Estimated by a model fitted to DFT

Pm-3n V3Sn(100) on Pnma Cr3C2(100) by ML-r2SCAN+rVV10 → work of separation per unit area 4.74 J/m²
cubic BeSe (110)/rhombohedral CaPdF6 (01-12) stack by ML-r2SCAN+rVV10 → work of separation per unit area 0.83 J/m²